Mg3W on amorphous HfSiO4 by ML-r2SCAN meta-GGA (remark: a learned potential made the glass) => unrelaxed work of separation 1.44 J/m²
Sr3Mn/a-HfO2 gate stack, interfacial oxygen 4.5 nm⁻² by ML-r2SCAN meta-GGA (remark: a learned potential made the glass) => unrelaxed work of separation 2.89 J/m²